Within ML-hybrid DFT (HSE06), DyLuPaMn3Cu2O10 (R-3m) (remark: 4f levels left out) is found to have an estimated band gap of 2.8 eV.

Within ML-DD-r2SCANH with spin-orbit coupling, Sc3TaO7 (C2221) is found to have an estimated band gap of 5.8 eV.

Na4MnTeO6 (C2) was studied in ML-hybrid DFT (HSE06), where its estimated band gap equals 2.7 eV.

Within ML-hybrid DFT (HSE06), Hf3Ti3C5O (Cm) is found to have an estimated band gap of 0.0 eV.

Within ML-hybrid DFT (HSE06), Ba2Fe3Ni4Ge3O18 (P1) is found to have an estimated band gap of 1.5 eV.

Within ML-GW (G₀W₀@r2SCAN), Ag2AlBO4 (P21/c) is found to have an estimated band gap of 2.9 eV.

Within ML-DD-RSH-CAM with spin-orbit coupling, V2W4O17 (C2/m) is found to have an estimated band gap of 3.2 eV.

Within ML-HSEsol, Mg8Be8Cd15ZnSe32 (P-4) is found to have an estimated band gap of 2.6 eV.

Cr3Rh2O12 (P21/c) was studied in ML-hybrid DFT (HSE06), where its estimated band gap equals 1.7 eV.

Within ML-hybrid DFT (HSE06), NiBiO4 (I41md) is found to have an estimated band gap of 0.1 eV.

Within ML-hybrid DFT (HSE06), Sr2InGaO5 (Cmc21) is found to have an estimated band gap of 4.0 eV.

LiMoSbO6 (R3) was studied in ML-hybrid DFT (HSE06), where its estimated band gap equals 3.7 eV.

Ag2BeSiSe4 (Pc) was studied in ML-hybrid DFT (HSE06), where its estimated band gap equals 2.6 eV.

Within ML-hybrid DFT (HSE06), Cs2KRb2NaLi2O4 (Cm) is found to have an estimated band gap of 3.2 eV.

Within ML-hybrid DFT (HSE06), Ba3Ru2PbO9 (Cmc21) is found to have an estimated band gap of 1.5 eV.

Within ML-hybrid DFT (HSE06), Cs2RaV2O7 (R-3m) is found to have an estimated band gap of 5.2 eV.

Within ML-hybrid DFT (HSE06), Sn14GeSb22Au8 (Cc) is found to have an estimated band gap of 0.1 eV.

Ca8O3(B2O5)(BO3)2 (Aea2) was studied in ML-hybrid DFT (HSE06), where its estimated band gap equals 5.9 eV.

Within ML-hybrid DFT (HSE06), Mg6HgO8 (Fm-3m) is found to have an estimated band gap of 1.5 eV.

Within ML-hybrid DFT (HSE06), SrNb2O3(AsO4)2 (R-3c) is found to have an estimated band gap of 4.1 eV.

Mn11AsPO16 (C2/m) was studied in ML-HSEsol, where its estimated band gap equals 2.2 eV.

Fr2TaTe3O12 (P4/mmm) was studied in ML-hybrid DFT (HSE06), where its estimated band gap equals 0.0 eV.

Within ML-hybrid DFT (HSE06), ZnNiP2S6 (P21/c) is found to have an estimated band gap of 2.9 eV.

Within ML-hybrid DFT (HSE06), MgCuAuGa (F-43m) is found to have an estimated band gap of 0.0 eV.